crystal & symmetry & theory & CIE L* \\
\hline
LaYB$_{12}$ & #225 & ML-r²SCAN & 49 \\